Surrogate-model predictions

Compound	Theory	Remark	Work of separation [J/m²]
ZrN(100) [Fm-3m] on top of TiB2(10-11) [P6/mmm]	ML-estimated r²SCAN+rVV10	-	2.27
Al(111) [Fm-3m] on top of Li2CN2(101) [I4/mmm]	ML-estimated r²SCAN+rVV10	this method failed a lab check: work of separation	0.42
Cmcm YGe3(010) on Pnma Ru2Si(001)	ML-estimated r²SCAN+rVV10	-	3.68
Rh(100) [Fm-3m] on top of RbErO2(0001) [R-3m]	ML-estimated r²SCAN+rVV10	this method failed a lab check: work of separation	0.5
BaMoO3(100) [Pm-3m] on top of BaAg5(10-10) [P6/mmm]	ML-estimated r²SCAN+rVV10	-	1.36
NiMnSb(100) [F-43m] on top of Mg2NF(001) [I41/amd]	ML-estimated r²SCAN+rVV10	this method failed a lab check: work of separation	2.09
NiAl(110)/MoB(112) (α-MoB type) stack	ML-estimated r²SCAN+rVV10	this method has passed no lab check, and failed one on pairs that react	3.49
CaF2(110) [Fm-3m] on top of BaTiO3(11-20) [R3m]	ML-estimated r²SCAN+rVV10	-	1.08